Approximate values from a learned model

With ML-r2SCAN, we obtain for In$_{5}$IrY (201) in #123 a directionally averaged tensile surface stress of 1.99 N/m.

With ML-r²SCAN+rVV10, we obtain for CoMnS2 in P-4m2 a slope of ln(magnetic moment) vs. ln(volume) of 0.35.

With ML-r2SCAN, we obtain for LaIr2 in P63/mmc a total solar absorptance of an opaque surface of 38.0 %.

Calculations on In3Fe2Cu6BO12 in Pnma with ML-GW (G0W0@r²SCAN) yield a predicted E$_{g}$^dir of 1.48 eV.

With ML-r²SCAN with HSE06 band edges, we obtain for a palladium dopant on a sulfur site (Pd$_{\mathrm{S}}$) in IrSSi in #14 (at the chemical potential limit most favorable to the defect) (remark: further charges may be stable) a ΔE$_{f}$(q = 0) with the Fermi energy at the VBM of 2.19 eV.

Calculations on Al18Ga17Co3Mo in P4mm with ML-r2SCAN yield a reflectance at 450 nm of 69.3 %.

With ML-r2SCAN, we obtain for CaPd$_{2}$Si in #63 a reflectance at 633 nm of 56.9 %.

Calculations on As$_{2}$Be$_{2}$Mn$_{2}$Sr$_{2}$Te$_{3}$ in #119 with ML-r²SCAN+rVV10 yield a volume of 24.2 Å³ per atom.